Estimates, from a fitted model

For each compound: ML-estimated band gap E_g [electron volts]; ML-estimated heat of formation [eV atom⁻¹]; ML-estimated melting point [K]; ML-estimated characteristic Debye temperature [K]; ML-estimated shear modulus G [GPa]
Cs4MnSb2Cl12: 2.8 -1.66 872 160 9
Gd6Be2O11: 5.8 -3.62 2327 410 67
Cs2LiYBr6: 5.9 -2.18 984 150 9
Cd0.5Zn0.59S0.5Se0.41: 2.3 -0.81 1449 240 24
Al2GePbSe6: 2.0 -0.71 1081 200 16
Gd2O2.4S0.6: 4.6 -3.73 2465 380 66
Ge2H6Te: 3.5 0.08 365 180 6.6
W0.42Mo0.58S2: 2.0 -0.95 1549 290 41
cubic Er3Ga4.9Bi0.1O12 (Ia-3d, #230): 4.7 -2.91 2007 520 90
rhombohedral Ba3FeMoO6 (R-3c, #167): 1.0 -2.61 1735 320 46
Sn0.25Si0.75S2: 3.0 -0.72 1048 240 12
BaCaSnS4: 2.8 -1.63 1410 240 18
Rb2In3CuSe6: 1.6 -0.88 1062 170 13
LaI1.7As0.3: 1.0 -1.74 1235 150 13
NdPtSbO6: 2.5 -2.01 1877 380 59
KLa3Be4O9: 5.4 -3.28 1877 470 59